A fitted model's guesses for possibly hypothetical materials.

[ML-r²SCAN+rVV10 with HSE06 band edges] Os (0001)/K2NiF4-type Sr2TiO4 (001) interface: electron barrier = 1.0 eV
[ML-PBEsol] YPd2Ge2 (I4/mmm): bulk modulus = 129 GPa
[ML-r2SCAN] LiBH4 (P42/nmc, #137), (110) surface: ionization energy = 7.7 eV
[ML-r²SCAN with HSE06 band edges] GaP (P63mc), Au on Ga's site, in the growth that favours it most (remark: further charges may be stable): formation energy with Fermi level in mid gap = 1.5 eV
[ML-r²SCAN+rVV10 with HSE06 band edges] Ru (11-20)/monolayer Bi2Te3 contact (remark: this method failed a lab check): electron barrier = -0.5 eV
[ML-HSE06] C10H8O3 (P-1): electronic permittivity = 3.0
[ML-r²SCAN+D3] a-Ga–Si–As–Te–S (27 at.% Ga, 9 at.% Si, 21 at.% As, 36 at.% Te and 7 at.% S) (remark: a learned potential made the glass): formation energy = -0.2 eV/atom
[ML-RPBE] NbPt8Ga2 (C2/m), (20-1) surface: adsorption energy of CO by RPBE = -1.3 eV